Rough figures, taken from calculations and perturbed at random

formula  space group  case  method  remark  result
2H-aluminium nitride  -  C_N–Li_Al pair  approximate HSE06  C_N–Li_Al(+3) can rearrange into a lower defect; C_N–Li_Al can rearrange into a lower defect  pairing energy for C_N (q = +1) + Li_Al (q = +1) + h⁺ -> (C_N-Li_Al) (q = +3) (energy cost of separating the pair) 4.97 eV
zinc-blende GaAs  F-43m  Be on Ga's site next to a vacancy of Ga  approximate HSE06  Be_Ga–v_Ga can rearrange into a lower defect; v_Ga can rearrange into a lower defect  pairing energy for Be_Ga (q = -1) + V_Ga (q = 0) -> (Be_Ga-V_Ga) (q = -1) (energy cost of separating the pair) -0.09 eV
α-quartz silicon(IV) oxide  -  Mg_Si–Sn_Si pair  approximate HSE06  the host may rearrange around Mg_Si–Sn_Si(0); the host may rearrange around Mg_Si(0)  pairing energy for Mg_Si (q = 0) + Sn_Si (q = 0) -> (Mg_Si-Sn_Si) (q = 0) (energy cost of separating the pair) 1.77 eV
zinc-blende Si0.5Ge0.5  -  P_Si–V_Ge pair, an ordered alloy  approximate HSE06  P_Si–v_Ge(-2) can rearrange into a lower defect; P_Si(+1) can rearrange into a lower defect; v_Ge(-3) can rearrange into a lower defect  pairing energy for P_Si (q = +1) + V_Ge (q = -3) -> (P_Si-V_Ge) (q = -2) (energy cost of separating the pair) 1.09 eV